Estimates, from a fitted model

For each compound: ML-estimated bandgap [eV]; ML-estimated volume per atom V₀ [Å^3]
cesium niobium silver selenide (CsNbAg2Se4): 1.93 30.7
B2HO4: 6.90 9.41
Sc4RbP3Se2S12: 2.13 23.9
ordered Mg0.25Cd0.25Hg0.5Te: 0.85 33.2
rubidium barium tantalum selenide (Rb2BaTa2Se11): 1.60 30.1
ScSI: 2.66 29.0
tin oxide (Sn4O3): 1.29 19.66
InSb0.29As0.71: 0.18 29.6
NaInS0.09O1.91: 3.66 12.54
Sb0.4As1.6Te3: 0.55 29.2
SrReF9: 3.56 14.14
Zn4CsAs5S12: 2.35 23.9
gadolinium neodymium tantalum oxide (Gd0.9Nd0.1TaO4): 5.21 12.73
dysprosium chromium scandium oxide (DyCr0.94Sc0.06O3) (Pnma): 3.23 10.98
Tl1.9K0.1TeCl6: 2.51 28.9
Fm-3m NaCs2AsH6: 3.17 19.15